Estimates, from a fitted model

For tetragonal Cd₄OCl₆ (P4₂/nmc): ML-estimated c lattice parameter ≈ 4.57 Angstrom